Properties predicted by machine learning for known or invented materials.

crystal; space group; case; method; remark; result
Ca2SiO4 (C2S); Pbam; calcium vacancy, at the defect's most favorable μ limit; ML-r2SCAN with HSE06 band edges; further charges may be stable; formation energy ΔEf with the Fermi level at the center of the bandgap -0.3 eV
Sr2Ca3Zn4B4Pd4Rh3; R3m; -; ML-r2SCAN; -; compression modulus 85 GPa
Li8SiO3C2; I-4m2; -; ML-r2SCAN; -; compression modulus 79 GPa
Ra3Sn2O5S2; I4/mmm; (001) surface; ML-r2SCAN+rVV10; -; ionization potential 5.1 eV
a-In–Ge–Se (16 at.% In, 35 at.% Ge and 49 at.% Se); -; -; ML-r2SCAN; a learned potential made the glass; static dielectric constant ε0 24
Ge2PtIn7; I4/mmm; (110) surface; ML-r2SCAN; -; work function Φ 4.1 eV
Mg2CdP2; I-42d; V_Cd migration, ion charge: 3, path: the easiest; ML-r2SCAN+rVV10 on a learned potential's paths; -; barrier height for migration 1.0 eV
MgPd2Cd2; C2/m; -; ML-HSE06; -; predicted energy band gap 0.0 eV
La5Pu; P4/mmm; -; ML-r2SCAN; -; enthalpy of formation 0.0 eV per atom
film of Zr on AlSb(110); -; -; ML-r2SCAN; -; specific interface energy γi -0.3 J/m^2
HgBe2Te3; Imm2; -; ML-r2SCAN+rVV10; -; shear modulus 29 GPa
PrOCl(001) [P4/nmm] deposited on BaTiO3(010) [Amm2]; -; -; ML-r2SCAN+rVV10; this method failed a lab check; ideal work of separation 0.8 J/m^2
Y2Zr3Bi5Se2S3; P213; Bi–Zr exchange defect, charge: 0; ML-r2SCAN; -; E_f (close antisite pair) 3.0 eV
CaSnO3/PbGeO3 on AgNbO3(001); -; -; an ML model of a dielectric-dependent hybrid+SOC; this method failed a lab check; valence-band edge of CaSnO3 above that of PbGeO3 -1.5 eV
Sr4Hf2Zn2Ga17Ni9; P4mm; -; ML-r2SCAN; -; shear modulus 45 GPa
Ho2TiO4Se; Pbcm; -; ML-r2SCAN; -; optical permittivity ε_opt 6.0
I4/m Ga2Te5(101) on Fd-3m Si(111), fit 3; -; -; ML-r2SCAN+rVV10 with HSE06 band edges; -; valence-band edge of Ga2Te5 above that of Si -0.4 eV
Ni2PtS6; C2/m; (20-1) surface, from the bulk band edges; ML-r2SCAN+rVV10; -; ionization potential 5.8 eV
Ba2SiMo2WSe10; P2; -; ML-r2SCAN+rVV10; -; hole eff. mass 2.5 m0
Fe(110)/1L WSSe (S side down) junction; -; -; ML-r2SCAN+rVV10 with HSE06 band edges; this method failed a lab check; n-type barrier height 0.6 eV
SrMgHf2S6; C2/m; -; ML-HSE06; -; predicted energy band gap 2.7 eV
NaBaGa3N4; P2/m; -; ML-r2SCAN; -; static dielectric constant 18
CaSe (calcium selenide); Fm-3m; selenium self-interstitial; ML-DD-RSH-CAM; further charges may be stable; (+/0) donor level above the valence band 0.5 eV
Hf2Ge3S; Cmcm; -; ML-r2SCAN; -; predicted energy band gap 0.0 eV